Output of a DFT surrogate for known or invented materials (not calculations):

- interface between Ti2Pd3 and AlN (000-1): ML-r²SCAN with HSE06 band edges (remark: this method failed a lab check) Schottky barrier to the conduction band 2.35 eV
- ScNbAuGe3 (R-3m), (11-20) surface: ML-r2SCAN meta-GGA E_vac − E_F 4.42 eV
- Ni3O(OH)4 (Pnma), (101) surface: ML-r2SCAN meta-GGA VBM depth below vacuum 3.19 eV
- tetragonal SrRh2P2 (I4/mmm), (103) surface plane: ML-r2SCAN meta-GGA E_vac − E_F 3.75 eV
- monoclinic RuIrSbTeS2 (P21): ML-r²SCAN+rVV10, without spin-orbit coupling, over all directions average electron effective mass 0.95 m0
- hexagonal Al21Fe14Pd8Au2C3 (P63mc), (10-12) surface plane: ML-RPBE DFT (RPBE) adsorption energy for Cl* -1.36 eV
- Tl2SeCl6 (Fm-3m): ML-r²SCAN+rVV10 G 10.9 GPa
- tetragonal Nb2CoNi4Mo2Rh (P4mm), (101) surface plane: an ML model of the study of adsorption in HSE06 (starting from r²SCAN's structures) adsorption energy E_ads of OH calculated with the HSE06 hybrid functional -1.46 eV
- amorphous (SiO2)0.726(B2O3)0.255(K2O)0.019: ML-r²SCAN+rVV10 (remark: a learned potential made the glass) dens. 2.07 g/cm3
- tetragonal Ca8Al (I4/mmm), Ca vacancy migration, path: the easiest: ML-r²SCAN on a learned potential's paths activation barrier for hopping 0.28 eV
- CoAl(110) on ZnF2(110) (rutile structure): ML-r²SCAN+rVV10 (remark: this method failed a lab check) ideal work of separation (W_sep) 0.80 J m⁻²
- orthorhombic ordered BaSe0.8S0.2 (Immm), F substituting for S (F_S): ML-r²SCAN+rVV10 with HSE06 band edges (remark: further charges may be stable) charge-state transition level (0/-) referenced to the VBM 3.17 eV